Surrogate-model predictions for possibly hypothetical materials (not simulated directly)

[ML-DFT (r2SCAN)] Fe5CoNi2 (120) surface (space group Pbam): surface energy per unit area = 2.48 J m⁻²
[ML-r2SCAN+rVV10] Ba2CeHfS6 (space group P2_1/c): hole effective mass m_p* = 1.78 m0